Ni17Cd5V2B7P4 (Pmmn) by ML-r²SCAN -> bulk modulus 180 GPa
Y2IrPd (Fm-3m) by ML-r2SCAN+rVV10 -> bulk modulus 125 GPa
Ca4SrBa3 (Pmn21) by ML-r²SCAN -> bulk modulus 11.7 GPa
NH4Ge3O4(BO4) (P-1) by ML-r²SCAN -> bulk modulus 42.2 GPa
TbLiRb2F6 (Fm-3m) by ML-r²SCAN -> bulk modulus 43.4 GPa
Ga3Ni2Sb (R3m) by ML-r²SCAN -> bulk modulus 111 GPa
La5Sm5Ge2Se8 (I4/m) by ML-r2SCAN+rVV10 -> bulk modulus 74 GPa
Cd4CeSr2Ba2LiAs7 (R3m) by ML-r²SCAN -> bulk modulus 49.5 GPa
MnThLaSrSi6 (Imm2) by ML-r²SCAN -> bulk modulus 84 GPa
Zr2B3 (Cmcm) by ML-r²SCAN -> bulk modulus 213 GPa
In2Na2Se3S (C2) by ML-r²SCAN -> bulk modulus 26.7 GPa
HfLa3O (Pm-3m) by ML-PBEsol -> bulk modulus 69 GPa
SnNbTiN (P-6m2) by ML-r²SCAN -> bulk modulus 163 GPa
Bi2SnCuCo3Zr3 (Imm2) by ML-r2SCAN+rVV10 -> bulk modulus 135 GPa
Ag12Co10Zn6Ti9 (I4/mmm) by ML-r²SCAN -> bulk modulus 128 GPa
CrWO4 (Cmmm) by ML-r2SCAN+U -> bulk modulus 248 GPa